Q: What does ML-r²SCAN, quasi-harmonic to first order give for Cs<sub>2</sub>RbRhF<sub>6</sub> (No. 225)?
A: The mean linear thermal expansion coefficient at 300 K from r2SCAN is 25.3 10⁻⁶/K.

Q: What does ML-HSE06 hybrid DFT give for LuPS<sub>4</sub> (No. 142)?
A: The predicted E<sub>gap</sub> is 3.22 eV.

Task: estimate the ML-r²SCAN+rVV10 result for CaBr<sub>2</sub>·3H<sub>2</sub>O (No. 2).
Answer: hole effective mass m<sub>h</sub>* 3.7 m_e

Task: estimate the ML-HSE06 + SOC result for MgS/CdMgS (18.75% Cd) on Zn<sub>0.625</sub>Cd<sub>0.375</sub>Se(001) (remark: this method failed a lab check).
Answer: barrier height for holes going from MgS to Cd<sub>0.1875</sub>Mg<sub>0.8125</sub>S -0.23 eV

Task: estimate the ML-r2SCAN meta-GGA result for NaI·2H<sub>2</sub>O (No. 2).
Answer: electronic dielectric constant 2.54

Q: What does ML-r²SCAN+rVV10 give for LaCu<sub>2</sub>Sb<sub>3</sub> (No. 12)?
A: The K<sub>0</sub> is 72 GPa.

Task: estimate the ML-HSE06 + SOC result for In<sub>0.125</sub>Ga<sub>0.875</sub>As<sub>0.125</sub>Sb<sub>0.875</sub>/Hg<sub>0.4375</sub>Zn<sub>0.1875</sub>Mg<sub>0.375</sub>Se on InP(001) (remark: this method failed a lab check).
Answer: barrier height for electrons going from In<sub>0.125</sub>Ga<sub>0.875</sub>As<sub>0.125</sub>Sb<sub>0.875</sub> to Hg<sub>0.4375</sub>Zn<sub>0.1875</sub>Mg<sub>0.375</sub>Se -0.67 eV

Task: estimate the ML-r²SCAN+rVV10 result for a-In<sub>0.61</sub>Ta<sub>0.22</sub>Sn<sub>0.17</sub>O<sub>1.805</sub> (remark: a learned potential made the glass).
Answer: gravimetric density 7.21 g/cm3

Q: What does ML-r²SCAN+rVV10 give for Pm-3m CoGa(110) on I-42d SiO2(100) (remark: this method failed a lab check)?
A: The work of separation (WoS) is 1.77 J/m^2.

Task: estimate the ML-r²SCAN+rVV10 result for a (110)-oriented ordered K<sub>2</sub>Sr<sub>0.4</sub>Ca<sub>0.6</sub>Br<sub>4</sub> surface (No. 65) (from the bulk band edges).
Answer: ionization energy 6.52 eV

Q: What does ML-r2SCAN meta-GGA give for W3Co on amorphous ZrO2 (remark: a learned potential made the glass)?
A: The unrelaxed work of separation is 3.15 J/m^2.

Task: estimate the ML-r²SCAN+rVV10 result for C<sub>15</sub>H<sub>16</sub>O<sub>2</sub>S<sub>2</sub> (No. 2).
Answer: direction-averaged phonon thermal conductivity of the isotopically pure crystal at 300 K from the Boltzmann transport equation with r2SCAN 1.52 W/(m K)

Task: estimate the ML-r²SCAN+rVV10 result for hexagonal Zn (0001) with a monoclinic NbTe<sub>2</sub> (20-1) overlayer (remark: this method failed a lab check).
Answer: work of separation (WoS) 0.60 J/m^2

Task: estimate the ML-r2SCAN meta-GGA result for a (100)-oriented Hf<sub>2</sub>O(VO<sub>4</sub>)<sub>2</sub> surface (No. 64).
Answer: ionization energy 7.97 eV

Q: What does ML-r2SCAN meta-GGA give for ordered AgTa<sub>0.5</sub>Nb<sub>0.5</sub>O<sub>3</sub> (No. 18)?
A: The hole effective mass m<sub>h</sub>* is 4.6 m_e.

Task: estimate the ML-HSE06 hybrid DFT result for a vacant O site in C2H9AgN2O2 (P21/c) (remark: further charges may be stable).
Answer: donor level (1+/0) above E<sub>v</sub> 0.87 eV

Task: estimate the ML-r2SCAN meta-GGA result for Pd and In on each other's sites in Pd<sub>3</sub>In<sub>2</sub> (No. 164) (charge: 0).
Answer: energy required to interchange two atoms on nearby lattice sites 1.49 eV

Q: What does ML-r2SCAN meta-GGA give for crystalline W<sub>3</sub>AlN<sub>4</sub>/amorphous HfO<sub>2</sub> (remark: a learned potential made the glass; this method failed a lab check)?
A: The effective metal work function is 4.20 eV.

Task: estimate the ML-r²SCAN+rVV10 result for SrZr3In2Pd3 (R3).
Answer: formation energy -0.59 eV/atom

Task: estimate the ML-HSE06 with spin-orbit coupling result for CsInO<sub>2</sub> (No. 15).
Answer: predicted E<sub>gap</sub> 3.45 eV

Q: What does ML-r²SCAN+rVV10 give for amorphous Zr74Si21La5 oxide (remark: a learned potential made the glass)?
A: The formation energy per atom (E<sub>form</sub>) is -3.52 eV/atom.

Task: estimate the ML-r2SCAN meta-GGA result for Ca4AuGa (C2/c).
Answer: formation energy -0.47 eV/atom

Task: estimate the ML-r2SCAN meta-GGA result for SnPbHg6Ti8O24 (R3).
Answer: high-frequency dielectric constant ε<sub>∞</sub> (r2SCAN) 6.71

Task: estimate the ML-r²SCAN+rVV10 result for Cs<sub>3</sub>TaSe<sub>2</sub>S<sub>2</sub> (No. 62).
Answer: K<sub>0</sub> 16.6 GPa